Estimates, from a fitted model

For each compound: ML-estimated direct gap E_g^d [electronvolts]; ML-estimated coefficient of thermal conductivity [W/(m K)]
Ba2Tm2Fe2Ag2S9, 1.33, 0.9
Ag2Sb4O11, 2.22, 6.0
Ce0.89Nd0.11O1.9, 3.31, 7.7
ScWN3, 2.39, 10
BaSn3As3, 0.60, 1.4
RbBaAsSe4, 2.03, 0.75
BeZn2N2, 2.58, 8
In0.1Sn0.9S, 1.29, 0.74
Si0.023Ga0.023Ge0.945Sn0.009, 0.81, 9
SrHoNaSe3, 3.33, 1.9
LaNaMgS3, 3.57, 1.6
BrF, 3.30, 1.3
orthorhombic TbCuS3 [Pnma], 1.54, 1.5
K4MgMo3O12, 5.05, 1.8
GeO0.7Se0.3, 2.03, 1.9
SrAl2SnTe6, 1.41, 0.55
Cs2AgBiBr2.7I3.3, 2.20, 0.30
B9H28I7N3Sn2, 3.82, 1.1
GeS0.8Se0.2, 1.49, 1.4
RbLaMgF6, 10.17, 1.9
NaEuPdO3, 1.53, 3.9
Na6CdTe4, 2.40, 1.1
RbBS3Au, 2.63, 1.0
PrTi9MnO17, 1.15, 2.9